A fitted model's guesses (not calculations)

Al3Pd6Rh2Au4 in Amm2, orthorhombic
functional: ML-DFT-r2SCAN
unscreened plasma frequency: 3.98 eV

Mg17IrAl11 in Cm, monoclinic
functional: ML-DFT-r2SCAN
unscreened plasma frequency: 3.55 eV

Tm4Ti8Si3AuC2 in P-42m, tetragonal
functional: ML-DFT-r2SCAN
unscreened plasma frequency: 1.79 eV

MgIrZn in Immm, orthorhombic
functional: ML-DFT-r2SCAN
unscreened plasma frequency: 4.99 eV